# Machine-learning estimates for known or invented materials (not simulated directly)

Compound & Symmetry & System & Functional & Remark & Result \\
\hline
Ag$_{2}$PO$_{6}$As & No. 2 & nitrogen dopant on an oxygen site & ML-hybrid DFT (HSE06) & further charges may be stable & (-/0) defect level above the top of the valence band 1.3 eV \\
Sc$_{2}$NCO$_{2}$(10-12) surface & No. 194 & - & ML-DFT (r2SCAN) & - & E$_{vac}$ − E$_{F}$ 3.3 eV \\
ScFe2Pd9 & P4/mmm & - & ML-DFT (r2SCAN) & - & plasma energy ħω_p 4.1 eV \\
cubic double perovskite strontium aluminum niobate & - & Al–Nb antisite pair, charge: 0 & ML-DFT (r2SCAN) & - & energy cost of swapping two nearby atoms 1.1 eV \\
ordered Ba$_{0.5}$Ca$_{0.5}$O & No. 123 & - & ML-hybrid DFT (HSE06) & - & predicted energy band gap 3.4 eV \\
β-Al$_{0.75}$Ga$_{1.25}$O$_{3}$/β-Al$_{1.25}$In$_{0.5}$Ga$_{0.25}$O$_{3}$ interface on a (−201) β-Al$_{0.75}$In$_{0.25}$GaO$_{3}$ substrate & - & - & an ML model of a dielectric-dependent hybrid+SOC & this method failed a lab check & valence-band edge of the first layer above that of the second layer -0.2 eV \\
Cu(111) on top of RuB$_{2}$(110) (ruthenium diboride structure) & - & - & ML-r2SCAN+rVV10 & this method failed a lab check & W$_{sep}$ 3.5 J/m² \\
monolayer WSSe (Se side down) on Rh(111) & - & - & ML-r2SCAN+rVV10 & - & unrelaxed work of separation W$_{sep}$ 1.2 J/m² \\
Ce$_{2}$BaO$_{4}$ & No. 62 & - & ML-r2SCAN+U and HSE06 & - & ε$_{inf}$ 4.1 \\
In$_{0.1875}$Ga$_{0.8125}$N/ZnO interface on a (0001) AlN substrate & - & - & ML-HSE06+SOC & this method failed a lab check & conduction-band edge of the second layer above that of the first layer 0.2 eV \\
Al$_{3}$AgAs$_{2}$Se$_{2}$ & No. 115 & strontium dopant on a silver site & ML-hybrid DFT (HSE06) & further charges may be stable & (0/+) defect level above the top of the valence band 2.1 eV \\
cubic YbHg(100) on a TaIrBi(100) (F-43m) substrate & - & - & ML-r2SCAN+rVV10 with HSE06 band edges & this method failed a lab check & electron barrier height 0.4 eV \\